Approximate values: calculated results with some random noise added.

If you need the upper bound on the 3D migration barrier for Zn migration by the interstitial mechanism in Al2O3 (C2/m, θ-phase, charge +2), approximate r²SCAN gives 2.23 eV.
Evaluating the Qd for vacancy-assisted diffusion of substitutional Si on Cu sites in fcc Cu (No. 225) with approximate r²SCAN gives about 2.02 eV.
For the Br interstitial at the interface between Ge and the Si(001) substrate (2D concentration of 1.69×10¹⁴ atoms per cm²), we find the approximate HSE energy of the interstitial configuration in the interior of germanium, measured from the primary interface site to be 1.44 eV.
For reference, the approximate HSE06+SOC change in electron barrier height (ΔΦB,n) for Si-site S at the junction of amorphous Ti0.50Si0.50 with Si (wide sample no. 4, plane 1, site no. 5, local environment: 3 Ti, 2 Si) is about -0.09 eV.
Next is Si on In's site next to a vacancy of Ga in CuAu-I ordered InGaAs2 (P-4m2, an ordered alloy) (remark: Si_In–v_Ga(0) may not be converged; Si_In–v_Ga can rearrange into a lower defect; v_Ga can rearrange into a lower defect), where approximate HSE puts the association energy (isolated defects minus complex) for neutral defects at 1.1 eV.
Result for Sr3GaN3(0001) [P6_3/m] on YOF(0001) [R-3m], approximate r2SCAN+rVV10 with HSE06 band edges level, VBO (Sr3GaN3 relative to YOF): 3.2 eV.
The approximate r²SCAN result for the association energy (isolated defects minus complex) for (Ti_Mg-V_O) (q = 0) formed from Ti_Mg (q = 0) + V_O (q = 0) of a complex of an O vacancy and Ti on the Mg site in rock salt MgO is 0.9 eV.
Note that the approximate r²SCAN grain boundary segregation free energy for the N impurity in Pt at T = 800 K is about -0.12 eV.
We report the approximate r2SCAN+rVV10 with HSE06 band edges VBO (Bi2Te2S relative to PbBi2Te4) for monolayer PbBi2Te4 stacked on monolayer Bi2Te2S (remark: this method failed a lab check: barrier for holes) as about 0.41 eV.
Using approximate r²SCAN, we find that the maximum E_saddle among steps that move the dopant for vacancy-assisted diffusion of substitutional Cr on Ti sites in hcp Ti (No. 194) is about 0.62 eV.
In this work, the CBO (InP relative to GaAs0.1875Sb0.8125) for GaAs0.1875Sb0.8125/InP on GaAs0.1875Sb0.8125(001) at the approximate HSE06+SOC level is about -0.14 eV.
Q: What is the approximate HSE association energy (isolated defects minus complex) for neutral defects for a complex of Al on the Zn site and Al on the Zn site in zinc blende ZnTe? A: about 0.67 eV.
Result for N on O's site next to a vacancy of O in HfO2 (Pca21) (remark: N_O–v_O(+6) may not be converged; a level of N_O–v_O may be missing), approximate PBE0 level, association energy (isolated defects minus complex) for (N_O-V_O) (q = +6) formed from N_O (q = +4) + V_O (q = +2): -0.23 eV.
The approximate r2SCAN+rVV10 with HSE06 band edges prediction for the VBO (ZrSSe relative to HfSeS) of monolayer HfSeS stacked on monolayer ZrSSe (remark: this method failed a lab check: barrier for holes) is about 0.10 eV.
For reference, the approximate r²SCAN energy change on moving from the main interface site to an interstitial site in the interface for an interstitial H atom at the Si0.5Ge0.5-on-Si(001) interface (2D concentration of 1.69×10¹⁴ atoms per cm²) (remark: the alloy is an ordered stand-in) is about 0.0 eV.
The approximate r2SCAN+rVV10 with HSE06 band edges result for the CBO (SrO relative to La2O3) of Fm-3m SrO(100) on P-3m1 La2O3(01-11) is -0.17 eV.
In the case of the interface between largely disordered Ti3Sc and amorphous HfO2, interfacial oxygen 2 nm⁻² (remark: a learned potential made the glass), the rigid work of separation from approximate r²SCAN is 4.3 J/m2.
